Within ML-r2SCAN+rVV10, a dilute Mn solute in C (P63/mmc) is found to have an enthalpy of dissolution of the solute from its elemental form of 5.0 eV.
Re(0001) in contact with wurtzite-structured BeO(10−10) was studied in ML-r2SCAN+rVV10 (remark: this method failed a lab check), where its work of separation equals 0.9 J/m2.
Co_O in Al2Mo3O12 (Pbcn) was studied in ML-r2SCAN with HSE06 band edges (remark: further charges may be stable), where its charge-state transition level (0/-1) referenced to the VBM equals 4.6 eV.
K2NaCo(ClO2)6 (Fm-3) was studied in ML-r2SCAN+U, where its me* equals 6 mₑ.
Pmc21 AlInN2(100) [wurtzite (11-20)] on P-4m2 AlInAs2(100) [zincblende (110)] was studied in ML-r2SCAN+rVV10 (remark: this method failed a lab check), where its work of separation equals 1.5 J/m2.
Within ML-r2SCAN meta-GGA, Cu7Se4 (P4/m) is found to have a bulk modulus B0 of 53 GPa.
P_Te in WMoTe2Se2 (P-6m2) was studied in ML-r2SCAN with HSE06 band edges (remark: further charges may be stable), where its charge-state transition level (0/-1) referenced to the VBM equals 0.4 eV.
Pr2Ga4CuOs4 (I4/mmm) was studied in ML-revTPSS (remark: 4f levels left out), where its estimated band gap Eg equals 0.0 eV.
CrNbO4 (I41md) (temperature: 300) was studied in ML-r2SCAN meta-GGA, where its κL (avg., isotopically pure, 300 K, r2SCAN-BTE) equals 10 W/(m·K).
Ba10Bi2TeAs4 (Pnma) was studied in ML-HSE06 hybrid DFT, where its ion-clamped dielectric constant equals 8.
Within ML-r2SCAN with HSE06 band edges, Cl on O's site in CdBiO3 (C2/m) (in the growth that favours it most) (remark: further charges may be stable) is found to have a formation energy for EF in the middle of the band gap of 1.8 eV.
Within ML-HSE06 hybrid DFT, the Mg5SeS4(10-17) surface (R-3m) (from the bulk band edges) is found to have an ionization potential of 5.5 eV.
TlBSe2 (R-3m) (at 300 K) was studied in ML-r2SCAN meta-GGA, where its lattice contribution to thermal conductivity in the isotopically pure limit equals 0.6 W/(m·K).
BiAsO3 (P21) was studied in ML-r2SCAN meta-GGA (remark: without LO-TO splitting), where its highest optical phonon frequency at Γ equals 750 cm⁻¹.
VGe2 on GaP(001) was studied in ML-r2SCAN with HSE06 band edges (remark: this method failed a lab check), where its Schottky barrier Φn equals 1.2 eV.
Within ML-r2SCAN meta-GGA, MgZnSe2 (Pmc21) is found to have an ε∞ (r2SCAN) of 5.1.
Within ML-r2SCAN meta-GGA, Ti2Al11As11WO51 (P1) is found to have an estimated band gap Eg of 3.4 eV.
Within ML-DFT (PBEsol), V15Po12Te8 (C2/m) is found to have an electron-phonon resistivity at 300 K of 231 μΩ-cm.
Within ML-HSE06 + spin-orbit coupling, an Al0.6875Ga0.3125As0.4375Sb0.5625/GaAs0.5625Sb0.4375 heterostructure, pseudomorphic on In0.25Al0.75P(001) (remark: this method failed a lab check) is found to have an electron barrier from the first layer into the second layer of 0.1 eV.
Ag3RhF6 (P21/c) was studied in ML-r2SCAN meta-GGA, where its ΔHf equals -1.5 eV atom⁻¹.
MgIr2 on InAlAs2(001) was studied in ML-r2SCAN with HSE06 band edges (remark: this method failed a lab check), where its Schottky barrier Φn equals 0.5 eV.
Ga4Cr2O9 (P-3c1) was studied in ML-r2SCAN meta-GGA, where its ion-clamped dielectric constant equals 4.6.
a-Si–La–Ta–O (22.6 at.% Si, 8.6 at.% La, 3.1 at.% Ta and 65.8 at.% O) was studied in ML-r2SCAN meta-GGA (remark: a learned potential made the glass), where its per-atom formation energy equals -3.1 eV atom⁻¹.
Ba8Mn3In2Hg6Bi8Pd9 (I4/mmm) was studied in ML-r2SCAN meta-GGA, where its ΔHf equals -0.7 eV atom⁻¹.